Read every value below as a machine-learned estimate of what the stated method would give, not as a calculation or measurement. Some random noise has been added.

Entry for an Au-for-Ge substitution neighboring the Nb interstitial in zinc-blende SiGe (an ordered alloy): ML-predicted HSE06 hybrid DFT binding energy (positive if they attract) (between neutral defects) = 1.91 eV.
Based on ML-predicted HSE06 hybrid DFT, the binding energy (energy cost of separating the pair) for neutral pair from neutral constituents for the (N_Ge–Co_Si) defect complex in zinc-blende SiGe (modeled as an ordered alloy) is estimated at about 2.2 eV.
The value we adopt for the ML-predicted HSE06 hybrid DFT vacancy-dopant cluster binding energy (amount by which the neutral cluster lies below all its isolated neutral parts) of a cluster of two S and one Zn substituted next to a vacancy in diamond-cubic Ge is 5.6 eV.
As for a vacancy decorated with two Se and one Ga on adjacent substitutional sites in diamond-cubic Ge (Fd-3m), the total association energy (energy released when the vacancy and all dopants come together, all species neutral) with ML-predicted HSE06 hybrid DFT comes out at 4.56 eV.
In ML-predicted HSE06 hybrid DFT, the incremental binding energy (separate cluster and interstitial minus the combined complex, all neutral) associated with Ge containing an extra gold atom between lattice sites attached to a vacancy decorated with one N on adjacent substitutional sites is 4.12 eV.
Our ML-predicted HSE06 hybrid DFT estimate of the complex binding energy (neutral pair from neutral constituents, positive means attraction) for the Li_Ge-Mo_i complex in Ge is 2.0 eV.
